According to ML-r2SCAN on a learned potential's paths, interstitial Zn diffusion in strontium zinc antimonide (Sr6Zn16Sb) (#229) (path: the easiest) has a barrier height for migration of 0.24 eV.

According to ML-DFT (r2SCAN), terbium zinc carbide (TbZnC2) (#38) has a bulk resistivity at room temperature of 47 μΩ cm.